Predictions of a model fitted to DFT for real and hypothetical materials (not calculations)

LaRhSiN (space group #129), neutral N vacancy defect, in the nitrogen-rich limit by ML-DFT-PBEsol -> defect formation energy 2.8 eV
CuAlSn2 (space group C2), neutral Cu vacancy, Cu-rich by ML-DFT (r2SCAN) -> defect formation energy 0.6 eV
tantalum iron silicide (TaFeSi) (space group #62), neutral Fe vacancy defect, in the iron-rich limit by ML-DFT (r2SCAN) -> defect formation energy 1.6 eV
zirconium nitride (Zr₆N₅) (space group #12), neutral N vacancy defect, in the nitrogen-rich limit by ML-DFT (r2SCAN) -> defect formation energy 3.7 eV
Mg14NiVO16 (space group Cc), neutral O vacancy, O-rich by ML-DFT (r2SCAN) -> defect formation energy 6.2 eV
CaAg₂Bi₂ intermetallic (space group #63), neutral Ca vacancy defect, in the calcium-rich limit by ML-DFT (r2SCAN) -> defect formation energy 2.9 eV
CaZn2O3 (space group Cmc21), neutral O vacancy, O-rich by ML-DFT (r2SCAN) -> defect formation energy 4.4 eV
Ca2ZnO3 (space group Immm), neutral O vacancy, O-rich by ML-DFT (r2SCAN) -> defect formation energy 5.1 eV
dicobalt boride (space group #140), neutral B vacancy defect, in the boron-rich limit by ML-DFT (r2SCAN) -> defect formation energy 1.4 eV
lanthanum rhodium iridium nitride (La₆Rh₂IrN) (space group #146), neutral N vacancy defect, in the nitrogen-rich limit by ML-DFT (r2SCAN) -> defect formation energy 2.9 eV
hafnium gallium tin antimonide (Hf₅GaSnSb₃) (space group #140), neutral Ga vacancy defect, in the gallium-rich limit by ML-DFT (r2SCAN) -> defect formation energy 2.5 eV
Zr₃CAs₄ (space group #221), neutral Zr vacancy defect, in the zirconium-rich limit by ML-DFT (r2SCAN) -> defect formation energy 3.7 eV
MoTe₃SeBr (space group #2), neutral Br vacancy defect, in the bromine-rich limit by ML-r²SCAN+rVV10 -> defect formation energy 2.5 eV
scandium hafnium nitride (Sc₅HfN₅) (space group #8), neutral Hf vacancy defect, in the hafnium-rich limit by ML-DFT (r2SCAN) -> defect formation energy 4.2 eV
Rb2NaAuCl6 (space group I4/mmm), neutral Rb vacancy, Rb-rich by ML-r²SCAN+rVV10 -> defect formation energy 5.8 eV
ZrTaCN (space group #160), neutral N vacancy defect, in the nitrogen-rich limit by ML-DFT (r2SCAN) -> defect formation energy 2.5 eV
PbBiFeTiO6 (space group R3), neutral O vacancy, O-rich by ML-r²SCAN+U -> defect formation energy 4.0 eV
calcium zirconium oxide (Ca₆ZrO₈) (space group #225), neutral Ca vacancy defect, in the calcium-rich limit by ML-DFT (r2SCAN) -> defect formation energy 9.5 eV
Co₅Mg₄ intermetallic (space group #193), neutral Co vacancy defect, in the cobalt-rich limit by ML-DFT (r2SCAN) -> defect formation energy 0.8 eV
Ga₂₅Co₃Pt₂Au₂₀ intermetallic (space group #44), neutral Co vacancy defect, in the cobalt-rich limit by ML-DFT (r2SCAN) -> defect formation energy 0.3 eV
copper zinc aluminum oxide (CuZn₂Al₃O₈) (space group #166), neutral O vacancy defect, in the oxygen-rich limit by ML-DFT (r2SCAN) -> defect formation energy 3.3 eV
AgZn₄(BO₃)₃ (space group #13), neutral Ag vacancy defect, in the silver-rich limit by ML-DFT (r2SCAN) -> defect formation energy 1.1 eV
manganese niobium selenide (MnNb₃Se₆) (space group #182), neutral Nb vacancy defect, in the niobium-rich limit by ML-DFT (r2SCAN) -> defect formation energy 4.0 eV
La₂Tm₃Ru₂ intermetallic (space group #15), neutral Tm vacancy defect, in the thulium-rich limit by ML-DFT (r2SCAN) -> defect formation energy 2.4 eV